Estimates, from a fitted model

For each compound: ML-estimated volume modulus [gigapascals]; ML-estimated melting point [K]; ML-estimated thermal conductivity k [W/(m K)]; ML-estimated Debye temperature [K]
OsHo2 is 85, 1700, 19.1, 203
BaYbSi4N7 [P6_3mc] is 177, 2400, 9.3, 631
S0.1Se0.9 is 14.8, 470, 1.08, 153
Zn0.94Cu0.06Pd is 148, 1400, 112, 309
Co0.8Zn0.2S2 is 110, 1300, 5.6, 470
PdN2 [Pa-3] is 144, 1100, 57, 429
Ti2PdSi is 152, 1800, 12.6, 395
Sm2Pb2O7 is 163, 1800, 1.82, 376
BaTaSe3 is 48.8, 1600, 2.76, 150
LaCoS3 is 77, 1500, 1.73, 317
CdS0.12Se0.88 is 54, 1500, 3.78, 186
Ge2Se7Tb2 [Fd-3m] is 47.8, 1300, 0.91, 216
Tm2Os2O7 is 197, 2000, 3.39, 398
La3Os0.95Nb0.05O7 is 125, 2100, 1.92, 378
Mn3B2 is 216, 1900, 20.4, 705
CaEu2MoO6 is 131, 2000, 2.76, 414
SmAlC2O7 is 111, 1300, 2.47, 503
Bi0.79Sb0.21 is 34.4, 590, 6.6, 129
La3Al0.2Ni2B1.8N2.92 is 135, 1800, 13.8, 328
Ca2.1Dy1.9Bi3 is 48.8, 1800, 2.23, 185
Zr2SnO5 is 121, 1800, 2.66, 431
Lu2Cd6Mn3O15 is 167, 1600, 1.68, 371
PAu6 is 130, 970, 29.7, 134
Rb3TeLiO4 is 26.2, 1000, 0.80, 212